# Neural-network predictions for known or invented materials (not simulated directly)

Compound, Space group, Case, Theory, Result
potassium manganese chloride, Pnma, -, ML-r2SCAN+U+rVV10, electron band mass 4 mₑ
La₁₄Y₁₀Co₃CuP₁₄, R3, -, ML-r²SCAN, formation energy -1.2 eV per atom
CaPd₄As₂ (calcium palladium arsenide), P4₂/mnm, (201) face, ML-r²SCAN, work function Φ 4.2 eV
Sc4CoZn, F-43m, -, ML-r²SCAN, modulus of rigidity (G) 29 GPa